Properties predicted by machine learning for real and hypothetical materials (not simulated directly).

According to ML-HSE06 + spin-orbit coupling, an In0.3125Al0.1875Ga0.5As/InAs1−xSbx (x = 0.5) heterostructure, pseudomorphic on InAs(001) (remark: this method failed a lab check) has a CBO (InAs0.5Sb0.5 − In0.3125Al0.1875Ga0.5As) of -0.01 eV.
At the ML-r2SCAN+U level, Mo2O3(VO4)2 in R-3m (remark: without LO-TO splitting) shows an ω_max(Γ) of 1081 cm^-1.
At the ML-r²SCAN level, the Fe3Co4N (105) surface in I4/mmm shows a vacuum work function of 4.59 eV.
According to ML-HSE, antisite Ge on the As sublattice in CaGeAs2 in I-42d (remark: further charges may be stable) has a (−/0) defect level above the top of the valence band of 0.32 eV.